| formula | space group | case | theory | remark | result |
|---|---|---|---|---|---|
| GdMgTlO4 | I41/a | - | ML-r²SCAN+U | - | conduction-band effective mass 0.39 m₀ |
| film of V(110) on CuBS2(101) | - | - | ML-r²SCAN+rVV10 with HSE06 band edges | this method failed a lab check | Schottky barrier height for electrons 1.33 eV |
| NiGe deposited on α-Ga2O3(11-20) | - | - | ML-r²SCAN with HSE06 band edges | this method failed a lab check | Schottky barrier height for electrons 0.86 eV |
| MgSiO3 | C2/c | Si and Mg on each other's sites, charge: 0 | ML-r²SCAN | - | formation energy of a close antisite pair 3.70 eV |